ML-DFT (r2SCAN) predicts that TiIn2 (space group Ama2) has a transverse sound speed of 2.38 km/s.
ML-DFT (r2SCAN) predicts that Hf2V4As3Se3 (space group P-3m1) has a transverse sound speed of 2.64 km/s.
ML-r2SCAN+U predicts that Cd5FeSi6O18 (space group P-1) has a transverse sound speed of 3.00 km/s.
ML-DFT (r2SCAN) predicts that LaRuGe (space group I4/mmm) has a transverse sound speed of 2.26 km/s.
ML-DFT (r2SCAN) predicts that Cr4RhAg (space group P4/mmm) has a transverse sound speed of 2.97 km/s.
ML-DFT (r2SCAN) gives Pb5In3F19 (space group C2) a transverse sound speed of 1.83 km/s.
ML-DFT (r2SCAN) gives Y7CoSe5 (space group Cmc21) a transverse sound speed of 2.71 km/s.
ML-DFT (r2SCAN) predicts that PdSiF6 (space group R-3) has a transverse sound speed of 2.67 km/s.
ML-DFT (r2SCAN) predicts that Ca3AuAl3Sc2 (space group P-62m) has a transverse sound speed of 2.91 km/s.
ML-r2SCAN+U gives Ca2YMn3O8 (space group P4/mmm) a transverse sound speed of 3.94 km/s.
ML-r2SCAN+U+rVV10 predicts that CaCo2Mn4O12 (space group P1) has a transverse sound speed of 3.50 km/s.
ML-DFT (r2SCAN) gives Sr6CaLa3Cu8 (space group C2/m) a transverse sound speed of 1.70 km/s.
ML-DFT (r2SCAN) predicts that Y2ZnSi (space group P21/m) has a transverse sound speed of 3.20 km/s.
ML-DFT (r2SCAN) predicts that SrY4O5 (space group P4/mmm) has a transverse sound speed of 3.72 km/s.
ML-DFT (r2SCAN) gives La6IrPt (space group R-3) a transverse sound speed of 1.43 km/s.
ML-r2SCAN+U gives Y2MgRuO6 (space group C2/c) a transverse sound speed of 3.53 km/s.
ML-r2SCAN+rVV10 gives CsSm2Na3Te5 (space group Cmcm) a transverse sound speed of 1.79 km/s.
ML-DFT (r2SCAN) predicts that Y3Hf3W2N11 (space group Cc) has a transverse sound speed of 3.05 km/s.
ML-DFT (r2SCAN) gives Cu2CdCs2O5 (space group Cm) a transverse sound speed of 1.49 km/s.
ML-DFT (r2SCAN) gives WPt6Au (space group P4/mmm) a transverse sound speed of 1.98 km/s.
ML-DFT (r2SCAN) predicts that HgMg2CoGa (space group P4/mmm) has a transverse sound speed of 2.37 km/s.
ML-r2SCAN+rVV10 gives C12H30O24Sm2 (space group P-1) a transverse sound speed of 2.24 km/s.
ML-DFT (r2SCAN) predicts that Zr3GeSi (space group Cmmm) has a transverse sound speed of 3.71 km/s.
ML-DFT (r2SCAN) predicts that Sc5Co2B6 (space group R-3m) has a transverse sound speed of 5.02 km/s.
ML-DFT (r2SCAN) gives CdPuF6 (space group Pm) a transverse sound speed of 1.85 km/s.
ML-DFT (r2SCAN) predicts that Hf2Ag3CuIn2 (space group P3m1) has a transverse sound speed of 1.96 km/s.
ML-DFT (r2SCAN) gives Ce2HfScN2 (space group P-6m2) a transverse sound speed of 2.65 km/s.
ML-r2SCAN+rVV10 predicts that SrSb3 (space group C2/m) has a transverse sound speed of 1.86 km/s.
ML-r2SCAN+U predicts that Ba3CaCr2O9 (space group C2) has a transverse sound speed of 3.01 km/s.
ML-DFT (r2SCAN) predicts that CaY2ScSe4 (space group P2/m) has a transverse sound speed of 2.89 km/s.
ML-DFT (r2SCAN) gives BaIn2As2 (space group P21/c) a transverse sound speed of 2.04 km/s.
ML-r2SCAN+rVV10 gives YInPbS4 (space group P21) a transverse sound speed of 2.20 km/s.